Machine-learning estimates, not calculations

{"compound": "trigonal SiTe2 (0001) grown on hexagonal Hf5Ge3 (10-11)", "method": "ML-r2SCAN+rVV10", "work of separation [J/m²]": 2.39}
{"compound": "cubic PaAs (100) grown on orthorhombic SrNbO3 (010)", "method": "ML-r2SCAN+rVV10", "work of separation [J/m²]": 2.34}
{"compound": "P21/c NdSe2(100) on P4/nmm NdSF(001)", "method": "ML-r2SCAN+rVV10", "work of separation [J/m²]": 0.44}
{"compound": "hexagonal Ta4AlC3 (0001) grown on orthorhombic RuGa2 (001)", "method": "ML-r2SCAN+rVV10", "remark": "this method failed a lab check: work of separation", "work of separation [J/m²]": 4.44}